Surrogate-model predictions

orthorhombic Ba2ZnAs2 (010) covered by NiAs-type RhTe (10-10) was studied in ML-estimated r²SCAN+rVV10 (remark: this method failed a lab check: work of separation), where its ideal work of separation (W_sep) equals 0.6 J/m2.
P63/mmc Pt2B(0001) on Immm RbO(011) was studied in ML-estimated r²SCAN+rVV10 (remark: this method failed a lab check: work of separation), where its ideal work of separation (W_sep) equals 0.8 J/m2.
Within ML-estimated r²SCAN+rVV10, orthorhombic In4Se3 (010) covered by trigonal CaMg2As2 (10-11) is found to have an ideal work of separation (W_sep) of 0.4 J/m2.
tetragonal CuAu (101) covered by rhombohedral Ti2O3 (11-20) was studied in ML-estimated r²SCAN+rVV10, where its ideal work of separation (W_sep) equals 1.8 J/m2.